Output of a DFT surrogate for possibly hypothetical materials (not first-principles results).

According to ML-r²SCAN+U, tetragonal Cu1 Mn1 Ni1 O4 (P4122) has an energy of formation of -1.37 eV per atom. According to ML-r²SCAN, the (011) surface of Cs2TiO3 (Pnma) has an ionization potential of 3.36 eV. At the ML-r²SCAN+rVV10 level, a Zr(0001) coating on Al-terminated 211 MAX-structured Ti2AlN(0001) (remark: this method failed a lab check) shows a work of separation of 3.51 J/m². According to ML-r²SCAN+rVV10, a-Al0.53Sc0.24Si0.13K0.1Ox (remark: a learned potential made the glass) has a formation energy of -3.27 eV/atom.